A fitted model's guesses for known or invented materials.

Compound	Functional	Remark	Result
Sn$_{0.75}$Ge$_{0.25}$/silicon, coherently strained to (001)-oriented Si	ML-HSE06 + SOC	this method failed a lab check	conduction band offset of Si with respect to Sn$_{0.75}$Ge$_{0.25}$ -0.13 eV
In$_{0.4375}$Al$_{0.5625}$As/indium phosphide, coherently strained to (001)-oriented GaAs	ML-HSE06 + SOC	this method failed a lab check	conduction band offset of InP with respect to In$_{0.4375}$Al$_{0.5625}$As -0.37 eV
In$_{0.9375}$Ga$_{0.0625}$As/In$_{0.9375}$Al$_{0.0625}$As$_{0.25}$P$_{0.75}$, coherently strained to (001)-oriented Zn$_{0.25}$Cd$_{0.75}$Se	ML-HSE06 + SOC	this method failed a lab check	conduction band offset of In$_{0.9375}$Al$_{0.0625}$As$_{0.25}$P$_{0.75}$ with respect to In$_{0.9375}$Ga$_{0.0625}$As 0.43 eV
CdS$_{0.3125}$Se$_{0.6875}$/In$_{0.6875}$Al$_{0.3125}$P$_{0.5}$Sb$_{0.5}$, coherently strained to (110)-oriented GaSb	ML-HSE06 + SOC	this method failed a lab check	conduction band offset of In$_{0.6875}$Al$_{0.3125}$P$_{0.5}$Sb$_{0.5}$ with respect to CdS$_{0.3125}$Se$_{0.6875}$ 0.60 eV
Si$_{0.09375}$Ge$_{0.90625}$/Si$_{0.3125}$Ge$_{0.6875}$, coherently strained to (001)-oriented GaAs$_{0.5625}$P$_{0.4375}$	ML-HSE06 + SOC	this method failed a lab check	conduction band offset of Si$_{0.3125}$Ge$_{0.6875}$ with respect to Si$_{0.09375}$Ge$_{0.90625}$ -0.10 eV
In$_{0.125}$Al$_{0.8125}$Ga$_{0.0625}$As/GaAs$_{0.3125}$P$_{0.6875}$, coherently strained to (001)-oriented Al$_{0.25}$Ga$_{0.75}$As	ML-HSE06 + SOC	this method failed a lab check	conduction band offset of GaAs$_{0.3125}$P$_{0.6875}$ with respect to In$_{0.125}$Al$_{0.8125}$Ga$_{0.0625}$As -0.01 eV
In0.4375Al0.3125Ga0.25P/In0.5Ga0.5As0.3125P0.6875 on InP(001)	ML-HSE06 + SOC	this method failed a lab check	conduction band offset of In$_{0.5}$Ga$_{0.5}$As$_{0.3125}$P$_{0.6875}$ with respect to In$_{0.4375}$Al$_{0.3125}$Ga$_{0.25}$P -0.30 eV
In$_{0.1875}$Ga$_{0.8125}$P/GaAs$_{0.4375}$Sb$_{0.5625}$, coherently strained to (001)-oriented ZnSe$_{0.375}$Te$_{0.625}$	ML-HSE06 + SOC	this method failed a lab check	conduction band offset of GaAs$_{0.4375}$Sb$_{0.5625}$ with respect to In$_{0.1875}$Ga$_{0.8125}$P 0.02 eV
Ge/GaSb on InP0.5625Sb0.4375(001)	ML-HSE06 + SOC	this method failed a lab check	conduction band offset of GaSb with respect to Ge 0.82 eV
gallium antimonide/Al$_{0.4375}$Ga$_{0.5625}$Sb, coherently strained to (001)-oriented CdTe	ML-HSE06 + SOC	this method failed a lab check	conduction band offset of Al$_{0.4375}$Ga$_{0.5625}$Sb with respect to GaSb 0.38 eV
Zn$_{0.3125}$Cd$_{0.6875}$S/AlAs$_{0.5}$P$_{0.5}$, coherently strained to (001)-oriented AlP$_{0.1875}$Sb$_{0.8125}$	ML-HSE06 + SOC	this method failed a lab check	conduction band offset of AlAs$_{0.5}$P$_{0.5}$ with respect to Zn$_{0.3125}$Cd$_{0.6875}$S 0.27 eV
Al0.9375Ga0.0625As/AlAs0.0625P0.9375 on InP(001)	ML-HSE06 + SOC	this method failed a lab check	conduction band offset of AlAs$_{0.0625}$P$_{0.9375}$ with respect to Al$_{0.9375}$Ga$_{0.0625}$As -0.37 eV
In0.625Ga0.375As0.5625P0.4375/In0.0625Al0.4375Ga0.5As0.1875P0.8125 on InP(001)	ML-HSE06 + SOC	this method failed a lab check	conduction band offset of In$_{0.0625}$Al$_{0.4375}$Ga$_{0.5}$As$_{0.1875}$P$_{0.8125}$ with respect to In$_{0.625}$Ga$_{0.375}$As$_{0.5625}$P$_{0.4375}$ 0.34 eV
Cd$_{0.375}$Mg$_{0.625}$S$_{0.0625}$Te$_{0.9375}$/CdSe$_{0.25}$Te$_{0.75}$, coherently strained to (001)-oriented CdTe	ML-HSE06 + SOC	this method failed a lab check	conduction band offset of CdSe$_{0.25}$Te$_{0.75}$ with respect to Cd$_{0.375}$Mg$_{0.625}$S$_{0.0625}$Te$_{0.9375}$ -0.75 eV
GaAs$_{0.6875}$P$_{0.3125}$/aluminum phosphide, coherently strained to (110)-oriented Ge	ML-HSE06 + SOC	this method failed a lab check	conduction band offset of AlP with respect to GaAs$_{0.6875}$P$_{0.3125}$ -0.31 eV
magnesium sulfide/Si$_{0.28125}$Ge$_{0.59375}$Sn$_{0.125}$, coherently strained to (001)-oriented Zn$_{0.75}$Cd$_{0.25}$Se	ML-HSE06 + SOC	this method failed a lab check	conduction band offset of Si$_{0.28125}$Ge$_{0.59375}$Sn$_{0.125}$ with respect to MgS -0.58 eV